Within ML-r2SCAN, the Bi impurity in Mo at T = 500 K is found to have a free energy change per solute atom on segregation from the bulk to grain boundaries of -1.7 eV.